Surrogate-model predictions

| Crystal | Space group | Case | Method | Remark | Ec − ε(2+/0) [eV] |
|---|---|---|---|---|---|
| beta-Ga2O3 | C2/m, no. 12 | Al–P complex (Al_Ga–P_Ga) | estimated HSE | shallow levels aren't counted | 0.49 |